Properties predicted by machine learning (not calculations).

With ML-r2SCAN, we obtain for cubic NbWMoFe (space group F-43m) a colour parameter L* of 82.

Calculations on triclinic MgZr5Ti3W (space group P1) with ML-r2SCAN yield a colour parameter L* of 80.

Calculations on SrAu4Ge2 (space group C2/m) with ML-r2SCAN yield a colour parameter L* of 80.

Calculations on tetragonal CaLa3Ga6Ag4 (space group I4/mmm) with ML-r2SCAN yield a colour parameter L* of 82.

Calculations on monoclinic Ag4Au (space group C2/m) with ML-r2SCAN yield a colour parameter L* of 97.

Calculations on tetragonal ScGeAl11 (space group I4_1/acd) with ML-r2SCAN yield a colour parameter L* of 92.

Calculations on Ca2Cu3Bi4 (space group Ibam) with ML-r2SCAN yield a colour parameter L* of 78.

With ML-r2SCAN, we obtain for hexagonal La2MnZnGa6 (space group P6_3mc) a colour parameter L* of 81.

With ML-r2SCAN, we obtain for orthorhombic La2Pd4InGe3 (space group Pmc2_1) a colour parameter L* of 76.

With ML-r2SCAN, we obtain for orthorhombic YNiSn2 (space group Cmcm) a colour parameter L* of 76.

Calculations on monoclinic La3RuCu (space group C2/m) with ML-r2SCAN yield a colour parameter L* of 80.

Calculations on La12Al4Ge12Pd7 (space group P4/mmm) with ML-r2SCAN yield a colour parameter L* of 75.

With ML-r2SCAN, we obtain for tetragonal LaMg2In (space group P4/mmm) a colour parameter L* of 83.

Calculations on Sc2Zn3Al (space group P63/mmc) with ML-r2SCAN yield a colour parameter L* of 77.

With ML-r2SCAN+rVV10, we obtain for triclinic La16Sn3Sb4Te8As (space group P1) a colour parameter L* of 63.

With ML-r2SCAN, we obtain for orthorhombic WRuIrSi (space group Cmcm) a colour parameter L* of 79.